Calculated results with some random noise added

monoclinic HfO2, one H atom in an interstitial position immediately neighbouring the Ta_Hf substitutional defect by approximate HSE06 → -1/-2 thermodynamic level (from VBM) 5.18 eV
α-Al2O3, vacancy left by a missing O atom paired with N substituting for O at nearest-neighbour distance by approximate HSE06 → transition level above valence band (+4/+3) 0.41 eV